Estimated by a model fitted to DFT

Compound; Symmetry; System; Functional; Result
4H-SiC; -; single Sc atom replacing C immediately neighbouring an interstitial C atom; ML-estimated HSE06; binding energy (positive if they attract) (Sc_C(-1) + C_i(0) → Sc_C–C_i(-1)) 1.31 eV
wurtzite GaN; P63mc; Na on the Ga site beside Cd on the Ga site; ML-estimated HSE06; Fermi-level-dependent binding energy at mid-gap -0.66 eV
alpha-Al2O3; R-3c; Li substituting for Al paired with Sr at an Al site; surrogate HSE06; binding energy (positive if they attract) (between neutral defects) 1.97 eV
quartz-type GeO2; -; complex of chlorine on the oxygen site and substitutional scandium on the germanium sublattice; ML-HSE06; binding energy (positive if they attract) (Cl_O(+1) + Sc_Ge(0) → Cl_O–Sc_Ge(+1)) 0.89 eV
zinc-blende InP; F-43m; As on In's site next to interstitial Co; ML-estimated HSE06; binding energy of the complex formed via As_In(+1) + Co_i(+1) → As_In–Co_i(+2) -0.02 eV
InGaZnO4; P2/m; Fe on In's site next to Hf on Ga's site, an ordered alloy; ML-estimated HSE06; binding energy (positive if they attract) (Fe_In(+1) + Hf_Ga(+1) → Fe_In–Hf_Ga(+2)) -0.1 eV
baddeleyite-type HfO2; -; Ag on Hf's site next to interstitial Fe; ML-predicted HSE06; fixed-charge binding energy for Ag_Hf(0) + Fe_i(+3) → Ag_Hf–Fe_i(+3) 1.53 eV
rhombohedral LaAlO3; -; complex of Ga at a La site and a Nb atom occupying an Al site; estimated HSE06; fixed-charge binding energy for Ga_La(0) + Nb_Al(0) → Ga_La–Nb_Al(0) 0.66 eV